amorphous Al58Ni42 oxide by ML-r2SCAN with HSE06's shift (remark: a learned potential made the glass; this method failed a lab check) => predicted Tauc optical gap 4.44 eV